Within an ML model of a dielectric-dependent hybrid+SOC, the K0.5Na0.5NbO3–Ca0.5Pb0.5TiO3 heterointerface, strained to LaAlO3 (001) (remark: this method failed a lab check) is found to have a hole barrier from the first layer into the second of -1.56 eV.
Within ML-r2SCAN with HSE06's shift, amorphous La43Hf43Al14 oxide (remark: a learned potential made the glass; this method failed a lab check) is found to have an estimated Tauc gap of 5.52 eV.
CdAl4As4Se in R3m was studied in ML-r2SCAN, where its formation energy equals -0.65 eV/atom.
Within ML-r2SCAN+rVV10, Al2SeTe2 in C2221 is found to have a hole mass of 0.97 m_e.
Within ML-r2SCAN with HSE06 band edges, ErAu on GaN(0001) (remark: this method failed a lab check; 4f levels left out) is found to have an electron barrier of 1.08 eV.
F6GaPt3Se5 in P2/m was studied in ML-HSE06, where its estimated band gap equals 0.38 eV.
Within ML-HSE06, the (001) surface plane of GaP3Si in Pnma (from the bulk band edges) is found to have an ionization potential of 5.09 eV.
Ru dissolved in Rh at 400 K was studied in ML-r2SCAN, where its free energy of segregation to grain boundaries equals -0.11 eV.
The (100) surface of Pt5Ag4Si6 in Immm was studied in ML-r2SCAN, where its work function equals 4.75 eV.
Within ML-r2SCAN+rVV10 with HSE06 band edges, a dicalcium nitride contact to 1L α-In2Se3 (tetrahedral indium down) (remark: this method failed a lab check) is found to have an electron barrier of 0.28 eV.
Within ML-r2SCAN+rVV10, AlBiMnSc2 in P-6m2 is found to have a bulk modulus of 70 GPa.
The (100) surface plane of Fe2RhZr8 in C2/m was studied in ML-RPBE, where its adsorption energy of H by RPBE equals -0.89 eV.